Approximate values from a learned model for known or invented materials (not calculations)

1. Be(0001) on a Sn-ended SrSnO3(010) (orthorhombic perovskite structure) substrate: ML-r2SCAN+rVV10 with HSE06 band edges n-SBH 0.5 eV
2. CuNb2O6 (space group No. 2), (10-3) face: ML-RPBE oxygen adsorption energy calculated with the RPBE functional 3.2 eV
3. Mn2P (space group No. 189): ML-DFT-r2SCAN ħω_p 2.4 eV
4. Ta0.47Y0.37Si0.16Ox glass: ML-r2SCAN+rVV10 (remark: a learned potential made the glass) E 96 GPa
5. B13H18Cl2FeN4O (space group No. 1): ML-r2SCAN+rVV10 B_0 14 GPa
6. K5ReO6 (space group No. 12): ML-DFT-r2SCAN ε(0) 13
7. Na2CuO2 (space group No. 71), (101) face, from the bulk band edges: ML-DFT-HSE06 IP 3.8 eV
8. Sr2VO4Cl (space group No. 57), (100) face, from the bulk band edges: ML-DFT-r2SCAN IP 6.9 eV